Approximate values from a learned model for known or invented materials (not first-principles results).

We ran ML-r²SCAN on Rb2Ba3Zr(PO4)4 in P-3 and found that its modulus of rigidity (G) is 27.1 GPa.
We ran ML-r2SCAN+rVV10 on As<sub>2</sub>Ca<sub>4</sub>Se(311) surface in Fd-3m and found that its surface energy is 0.76 J m⁻².
When a film of largely disordered Au<sub>3</sub>Lu on HfO<sub>2</sub>, with 7 O/nm² at the interface is calculated with ML-r²SCAN (remark: a learned potential made the glass), the ideal work of separation with unrelaxed surfaces is 4.40 J m⁻².
We ran ML-r2SCAN+rVV10 on the (0001) surface of Bi2NiS5 in R-3m and found that its surface energy is 0.17 J m⁻².
We ran ML-r²SCAN on Ge<sub>4</sub>In in I4/m and found that its ω<sub>p</sub> is 6.16 eV.
We ran ML-r2SCAN+rVV10 on CdBeSi2P4 in I-4, tetragonal and found that its isotope-pure κ<sub>ph</sub> at T = 300 K, averaged over directions (BTE, r2SCAN) is 21.6 W/(m·K).
We ran ML-r²SCAN on a film of crystalline NiSc on ZrO<sub>2</sub> (remark: a learned potential made the glass) and found that its ideal work of separation with unrelaxed surfaces is 4.39 J m⁻².
When N<sub>8</sub>Ni<sub>3</sub>Sr<sub>8</sub> in C222<sub>1</sub> is calculated with ML-r²SCAN, the modulus of rigidity (G) is 35.0 GPa.
When AlMgO<sub>6</sub>SiY(012) surface in P2<sub>1</sub> is calculated with ML-r²SCAN, the surface energy is 1.58 J m⁻².
We ran ML-r²SCAN on Mg5CBi2 in Cmcm and found that its average linear thermal expansivity at T = 300 K is 16.3 10⁻⁶/K.
When amorphous 38.3Al<sub>2</sub>O<sub>3</sub>-49.6SiO<sub>2</sub>-12Ta<sub>2</sub>O<sub>5</sub> (mol%) is calculated with an ML model of a learned potential, the density (d) is 3.47 g/cm^3.
When amorphous 56TeO<sub>2</sub>-32GeO<sub>2</sub>-12ZnO (mol%) is calculated with ML-r2SCAN+rVV10 (remark: a learned potential made the glass), the mass per unit volume is 5.15 g/cm^3.
When BiFO<sub>3</sub>Si(010) surface in Amm2 is calculated with ML-r2SCAN+rVV10, the surface energy is 0.71 J m⁻².
We ran ML-r2SCAN+rVV10 on amorphous 39.7Ta<sub>2</sub>O<sub>5</sub>-39.7GeO<sub>2</sub>-7.4Al<sub>2</sub>O<sub>3</sub>-13.2ZnO (mol%) (remark: a learned potential made the glass) and found that its formation energy per atom (E<sub>form</sub>) is -2.62 eV per atom.
When La2Bi4O9 in C2 is calculated with an ML model of an optimally tuned hybrid with spin-orbit coupling, the predicted electronic band gap is 2.58 eV.
When amorphous 65.9SiO<sub>2</sub>-11.7Y<sub>2</sub>O<sub>3</sub>-22.3MgO (mol%) is calculated with ML-HSE06 (remark: a learned potential made the glass), the predicted band gap including tail states is 5.69 eV.